Na on Ca's site in Ba2CaAl2As4 in C2/m was studied in ML-r²SCAN+rVV10 with HSE06 band edges (remark: further charges may be stable), where its acceptor ionization energy (0/-) equals 0.03 eV.

Within ML-r²SCAN with HSE06 band edges, a Cu-for-Sr substitution in NZP-type SrZr4(PO4)6 (remark: further charges may be stable) is found to have an acceptor ionization energy (0/-) of 3.26 eV.

Within ML-r²SCAN+rVV10 with HSE06 band edges, a Ga monovacancy in triclinic HgCd7Ga8P8S8 in #1 (remark: further charges may be stable) is found to have an acceptor ionization energy (0/-) of 0.93 eV.

A Cl-for-O substitution in monoclinic Dy2O3 in #12 was studied in ML-r²SCAN with HSE06 band edges (remark: further charges may be stable; 4f levels left out), where its acceptor ionization energy (0/-) equals 5.29 eV.

N on O's site in PdSeO4 in C2/c was studied in ML-DD-RSH-CAM (remark: further charges may be stable), where its acceptor ionization energy (0/-) equals 3.53 eV.

Within ML-r²SCAN with HSE06 band edges, a Li-for-Cd substitution in cubic CdZn7Se8 in #216 (remark: further charges may be stable) is found to have an acceptor ionization energy (0/-) of 0.13 eV.

A Mg-for-Bi substitution in orthorhombic Bi2TiO5 in #62 was studied in ML-DD-RSH-CAM (remark: further charges may be stable), where its acceptor ionization energy (0/-) equals 1.06 eV.

In on the Rb site in orthorhombic RbInTeSe in #46 was studied in ML-r²SCAN with HSE06 band edges (remark: further charges may be stable), where its acceptor ionization energy (0/-) equals 1.91 eV.

A N monovacancy in cubic NCSe in #198 was studied in ML-DFT-HSE06 (remark: further charges may be stable), where its acceptor ionization energy (0/-) equals 1.67 eV.

Within ML-r²SCAN with HSE06 band edges, a native O interstitial in monoclinic Zn5HgO6 in #12 (remark: further charges may be stable) is found to have an acceptor ionization energy (0/-) of 1.55 eV.

A F-for-O substitution in tetragonal LiAsTeO6 in #113 was studied in ML-DD-RSH-CAM (remark: further charges may be stable), where its acceptor ionization energy (0/-) equals 4.06 eV.

Within ML-DD-RSH-CAM, an O monovacancy in triclinic C7H16N2O4S in #2 (remark: further charges may be stable) is found to have an acceptor ionization energy (0/-) of 7.39 eV.

Zn on the In site in monoclinic Li4ZnIn4Hg3Te12 in #8 was studied in ML-r²SCAN+rVV10 with HSE06 band edges (remark: further charges may be stable), where its acceptor ionization energy (0/-) equals 0.05 eV.

Within ML-DFT-HSE06, a C-for-N substitution in monoclinic InAl3N4 in #8 (remark: further charges may be stable) is found to have an acceptor ionization energy (0/-) of 1.19 eV.

A Se-for-As substitution in cubic Ga7AlAs8 in #216 was studied in ML-r²SCAN with HSE06 band edges (remark: further charges may be stable), where its acceptor ionization energy (0/-) equals 1.70 eV.

Within ML-DFT-HSE06, interstitial H in CaC2O4 in Pmna (remark: further charges may be stable) is found to have an acceptor ionization energy (0/-) of 4.10 eV.

Within ML-DFT-HSE06, a Cu monovacancy in stannite-type CuZn2InSe4 (remark: further charges may be stable) is found to have an acceptor ionization energy (0/-) of 0.04 eV.

A B-for-Si substitution in monoclinic Al4SiO8 in #12 was studied in ML-r²SCAN with HSE06 band edges (remark: further charges may be stable), where its acceptor ionization energy (0/-) equals 2.00 eV.

An O monovacancy in orthorhombic KSr4(BO3)3 in #40 was studied in ML-DD-RSH-CAM (remark: further charges may be stable), where its acceptor ionization energy (0/-) equals 7.51 eV.

A Tm-for-Cu substitution in cubic Cu3NbS4 in #215 was studied in ML-r²SCAN with HSE06 band edges (remark: further charges may be stable; 4f levels left out), where its acceptor ionization energy (0/-) equals 2.41 eV.

Within ML-DFT-HSE06, an I-for-S substitution in enargite-type Cu3PS4 (remark: further charges may be stable) is found to have an acceptor ionization energy (0/-) of 1.18 eV.

Se vacancy in CaZnSe2 in Pnma was studied in ML-r²SCAN with HSE06 band edges (remark: further charges may be stable), where its acceptor ionization energy (0/-) equals 2.47 eV.

Zn on the Te site in monoclinic CdZn2Te3 in #9 was studied in ML-DD-RSH-CAM (remark: further charges may be stable), where its acceptor ionization energy (0/-) equals 1.71 eV.

Within ML-r²SCAN+rVV10 with HSE06 band edges, In vacancy in Rb8AuIn11 in R-3c (remark: further charges may be stable) is found to have an acceptor ionization energy (0/-) of 0.59 eV.